Machine-learning estimates (not first-principles results)

Calculations on the (3 1 0) PbCa2Ge2 surface [No. 127] with ML-r2SCAN yield a specific surface energy of 0.7 J/m². With ML-r2SCAN, we obtain for the (0 1 0) Y2NiS2O14Te2 surface [No. 2] a specific surface energy of 0.5 J/m². Calculations on the (2 2 1) ScTb surface [No. 221] with ML-r2SCAN yield a specific surface energy of 1.1 J/m². Calculations on the (112) surface of Rb2PtO2 [Immm] with ML-r2SCAN yield a specific surface energy of 0.5 J/m². With ML-r²SCAN+rVV10, we obtain for the (1 0 1) AgC2O2 surface [No. 14] a specific surface energy of 0.4 J/m². Calculations on the (013) surface of CaLa2Bi3 [Immm] with ML-r²SCAN+rVV10 yield a specific surface energy of 0.7 J/m². Calculations on the (1 1 1) AgCo3N surface [No. 221] with ML-r2SCAN yield a specific surface energy of 1.8 J/m². Calculations on the (11-20) surface of Zn8TeSe4S3 [P3m1] with ML-r2SCAN yield a specific surface energy of 0.4 J/m². Calculations on the (-111) surface of KAl2In7BiN8 [P-1] with ML-r²SCAN+rVV10 yield a specific surface energy of 0.9 J/m². Calculations on the (1 0 1) ordered ZnTe0.8Se0.2 surface [No. 82] with ML-r²SCAN+rVV10 yield a specific surface energy of 0.5 J/m². With ML-r2SCAN, we obtain for the (1 1 1) Mo2SrO4 surface [No. 127] a specific surface energy of 1.5 J/m². With ML-r²SCAN+rVV10, we obtain for the (10-11) W3Ca surface [No. 194] a specific surface energy of 1.9 J/m². With ML-r2SCAN, we obtain for the (1 1 1) AgK5O surface [No. 15] a specific surface energy of 0.1 J/m². With ML-r²SCAN+rVV10, we obtain for the (100) surface of Y5RuSn2 [Pbam] a specific surface energy of 1.2 J/m². With ML-r2SCAN, we obtain for the (1 0 1) IrNi3Y2P4 surface [No. 139] a specific surface energy of 1.2 J/m². Calculations on the (1 1 0) HfCuSr2Se5 surface [No. 36] with ML-r2SCAN yield a specific surface energy of 0.4 J/m².